YGeBO₅ in Cc
functional: ML-r2SCAN shifted to the HSE06 gap
refractive index at long wavelengths: 1.81

CaCo₃Pd₂₁S₁₂ in Amm2
functional: ML-HSE06+D3
density: 8.47 g/cm³